Machine-learning estimates, not calculations

We ran surrogate HSE06 hybrid DFT on Br on O's site next to S on O's site in HfO2 in Pca21 and found that its binding energy (positive if they attract) (Fermi level at the host's own trapped hole's level) is -1.64 eV.